Learned estimates of DFT results for possibly hypothetical materials:

Ga2Mo5(100) surface (C2/c) by ML-DFT-r2SCAN → NH3 adsorption energy (r2SCAN) -1.06 eV
Cu2Ti2AmSr2SbO12 (R3) by ML-r²SCAN+U → predicted electronic band gap 0.66 eV
Mn5Al11V2Pd14 (I4/mmm) by ML-DFT-r2SCAN → unscreened plasma frequency 3.97 eV
InP with an a-Zr0.9Er0.1O1.67N0.19 overlayer by ML-r²SCAN with hybrid band edges (remark: a learned potential made the glass; this method failed a lab check; 4f levels left out) → conduction band offset (barrier for electrons) 1.91 eV
PtCu3P2 (Cm) by ML-r²SCAN+rVV10 → E_f -0.16 eV per atom
double perovskite NbLaCa2O6 by ML-DFT-r2SCAN → high-frequency dielectric constant 4.35
YSF (P-6m2) by ML-DFT-r2SCAN → effective hole mass 0.79 m_0
WIn3N5 (P21), neutral N vacancy (V_N), N-rich by ML-DFT-r2SCAN → formation energy 1.03 eV
NpRbCs2O5 (Immm) by an ML model of a calculation of effective masses (r²SCAN on HSE06's structure, without spin-orbit coupling) → ⟨mh*⟩ 2.79 m_0
Mo6La3C4Br5Cl6 (P-421m) by ML-r²SCAN+rVV10 → predicted electronic band gap 0.60 eV
Cu2Al9 (P21/c), Al and Cu on each other's sites, charge: 0 by ML-DFT-r2SCAN → formation energy of a close antisite pair 0.90 eV
NbZr9Hf3B4N12(11-24) surface (P-6m2) by ML-DFT-r2SCAN → E_surf 2.41 J/m^2
amorphous Ga-Te-Ge-Sb (22 at.% Te, 15 at.% Ge and 4 at.% Sb, balance Ga) by ML-r²SCAN+D3 (remark: a learned potential made the glass) → predicted band gap Eg excluding band-tail states 1.35 eV
BaY2O16P4 (P21/c) by ML-r²SCAN+U → electron effective mass 18.6 m_0
PtSrLaGe (R3m) by ML-r²SCAN+rVV10 → predicted electronic band gap 0.00 eV
NaP (P212121), S dopant on a P site (S_P) by ML-r²SCAN with HSE06 band edges (remark: further charges may be stable) → donor level (+1/0) above Ev 0.63 eV